# Learned estimates of DFT results for known or invented materials

Calculations on non-crystalline MgO/Ta2O5-doped SiO2 (15.5 mol% MgO and 3.1 mol% Ta2O5) with ML-HSE06 (remark: a learned potential made the glass) yield an estimated band gap Eg including band-tail states of 5.33 eV.
Calculations on non-crystalline Y2O3-doped Ga2O3 (24 mol% Y2O3) with ML-r2SCAN (remark: a learned potential made the glass) yield an estimated band gap Eg including band-tail states of 3.45 eV.
Calculations on non-crystalline Ta0.48Si0.42Y0.1O2N0.13 with ML-r2SCAN (remark: a learned potential made the glass) yield an estimated band gap Eg including band-tail states of 3.39 eV.
With ML-r2SCAN, we obtain for non-crystalline SiO2-Y2O3-SrO-Al2O3 (molar ratio 62:23.4:11.4:3.2) (remark: a learned potential made the glass) an estimated band gap Eg including band-tail states of 4.59 eV.
With ML-HSE06, we obtain for amorphous Si56Mg31Y13 oxynitride with 36% N (remark: a learned potential made the glass) an estimated band gap Eg including band-tail states of 4.33 eV.
With ML-r2SCAN, we obtain for non-crystalline Si0.95Mg0.05O1.1N0.57 (remark: a learned potential made the glass) an estimated band gap Eg including band-tail states of 3.65 eV.
Calculations on non-crystalline La0.54Si0.46O1.09N0.42 with ML-HSE06 (remark: a learned potential made the glass) yield an estimated band gap Eg including band-tail states of 4.16 eV.
Calculations on non-crystalline MgO-SiO2-Al2O3-Y2O3 (molar ratio 44.7:37.6:14.7:2.9) with ML-r2SCAN (remark: a learned potential made the glass) yield an estimated band gap Eg including band-tail states of 4.22 eV.
With ML-r2SCAN, we obtain for non-crystalline Al2O3-Y2O3-Sc2O3-SiO2 (molar ratio 33:25.2:15.7:26.1) (remark: a learned potential made the glass) an estimated band gap Eg including band-tail states of 4.37 eV.
Calculations on non-crystalline Al2O3-MgO-SiO2 (molar ratio 25.8:45.3:28.9) with ML-r2SCAN (remark: a learned potential made the glass) yield an estimated band gap Eg including band-tail states of 4.04 eV.
Calculations on non-crystalline Se56Sb25Si11Ge8 with ML-r2SCAN+D3 (remark: a learned potential made the glass) yield an estimated band gap excluding tail states of 1.63 eV.
With ML-HSE06, we obtain for non-crystalline S52Sb48 (remark: a learned potential made the glass) an estimated band gap excluding tail states of 1.97 eV.